* Ba4Ge4O11 (Pmc21): ML-DFT-r2SCAN gap slope with pressure 1 meV/GPa
* Sc3Ge2Be (Cmmm): ML-DFT-r2SCAN transverse sound speed 3.62 km/s
* platinum dioxide (100)/C-type praseodymium(III) oxide (110): ML-r²SCAN+rVV10 with HSE06 band edges (remark: 4f levels left out) conduction offset (film less substrate) -2.66 eV
* Sr2MnPt3As4 (P-4m2): ML-DFT-r2SCAN spin polarisation of current 19 %
* MgCuSF5 (P-1): ML-r²SCAN+U shifted to the HSE06 gap direct absorption at 589 nm 0.0 per μm
* SnZn11Ge24O60 (Imm2): ML-DFT-r2SCAN density 6.03 g/cm³
* TmCrO3 (Pnma): ML-r²SCAN+U (remark: 4f levels left out) predicted least direct gap slope with log volume -1.15 eV
* GdAlO3 (I4/mcm): ML-r²SCAN shifted to the HSE06 gap with spin–orbit coupling refractive index at 589 nm (across c) 2.04
* Zr2NZn (Amm2): ML-DFT-r2SCAN lowest plasma frequency 2.62 eV
* Cs2TiFeCu2Ni2S7 (P-1): ML-r²SCAN shifted to the HSE06 gap birefringence at long wavelengths 0.58
* Ra5In4Te4S7 (Imm2): ML-r²SCAN+rVV10 predicted band gap with spin-orbit coupling 1.65 eV
* Sc2KOsO6 (Fmm2): ML-DFT-HSE06 magnetisation 0.000 T
* CaMn4Al2Mo3O18 (Imm2): ML-r²SCAN+U vibrational free energy (1000 K) -187 meV/atom
* BaScRbTe3 (P21/m): ML-r²SCAN+rVV10 and r²SCAN electron polaron binding 41 meV
* Sr2Pb (P-62m): ML-DFT-r2SCAN lowest plasma frequency 0.25 eV
* BaLa4 (C2/m): ML-DFT-r2SCAN absorption of a small sphere in water (400 to 700 nm) 18.7 μm²/μm³
* ZrCuAsH (Cmmm): ML-DFT-r2SCAN spin polarisation of current 2 %
* CaYTiFeO6 (R3): ML-r²SCAN+U largest atomic moment 4.0 μB
* NaTlS3 (Fmmm): ML-r²SCAN+rVV10 and r²SCAN electron polaron binding 34 meV
* Li7Sc3Bi3Te10 (P3m1): ML-r²SCAN+rVV10 vibrational free energy (600 K) -194 meV/atom
* Rh5InSn2 (Pbam): ML-DFT-r2SCAN resistivity times mean free path along best axis 18.0 ×10⁻¹⁶ Ω m²
* CaBeAsI (R-3m): ML-r²SCAN+rVV10 predicted band gap with spin-orbit coupling 1.52 eV
* La3CoO (Pnma): ML-DFT-r2SCAN vibrational free energy (1000 K) -479 meV/atom
* Sr2Ca (P-3m1): ML-DFT-r2SCAN resistivity times mean free path along best axis 28.6 ×10⁻¹⁶ Ω m²